Surrogate-model predictions for known or invented materials (not simulated directly):

## intermetallic NiSn (space group No. 62), neutral Sn-site vacancy, Sn-rich limit
ML-DFT-r2SCAN results
E_form: 2.28 eV

## intermetallic CaIrIn2 (space group No. 63), neutral In-site vacancy, In-rich limit
ML-DFT-r2SCAN results
E_form: 2.04 eV

## Li4As3NbO12 (space group No. 146), neutral O-site vacancy, O-rich limit
ML-DFT-r2SCAN results
E_form: 2.39 eV

## Nb2Co21Si6 (niobium cobalt silicide) (space group No. 225), neutral Nb-site vacancy, Nb-rich limit
ML-DFT-r2SCAN results
E_form: 2.12 eV

## Sr2Al3Ge (strontium aluminum germanide) (space group No. 187), neutral Al-site vacancy, Al-rich limit
ML-r2SCAN+rVV10 results
E_form: 1.17 eV

## NiGaW2O8 (nickel gallium tungsten oxide) (space group No. 7), neutral O-site vacancy, O-rich limit
ML-r2SCAN+U results
E_form: 4.82 eV

## CrTi4N4 (chromium titanium nitride) (space group No. 12), neutral N-site vacancy, N-rich limit
ML-DFT-r2SCAN results
E_form: 3.18 eV

## Ti2InC (titanium indium carbide) (space group No. 194), neutral In-site vacancy, In-rich limit
ML-DFT-PBEsol results
E_form: 2.72 eV

## Li2PaNbO6 (lithium protactinium niobium oxide) (space group No. 146), neutral Pa-site vacancy, Pa-rich limit
ML-DFT-r2SCAN results
E_form: 15.72 eV

## ZrHfC (zirconium hafnium carbide) (space group No. 216), neutral C-site vacancy, C-rich limit
ML-DFT-r2SCAN results
E_form: 3.33 eV

## Sc4SnSbO (space group Cmcm), neutral O vacancy, O-rich
ML-DFT-r2SCAN results
E_form: 6.07 eV

## intermetallic LaRuZn2 (space group No. 15), neutral Ru-site vacancy, Ru-rich limit
ML-DFT-r2SCAN results
E_form: 0.76 eV